Within ML-r2SCAN, Al2Ge2O7 [P1, No. 1] is found to have a m_h* of 6.6 mₑ.